These calculated values have been blurred a little, so none is exact

Crystal, Case, Method, Remark, (+2/0) charge transition level above the VBM [eV]
antiferrodistortive strontium titanate, v_O–v_Sr complex, approximate hybrid DFT (HSE06), "sensitive to the host's soft mode; the perfect host can distort, which the reference lacks; the host may rearrange around v_O–v_Sr(+2)", 0.92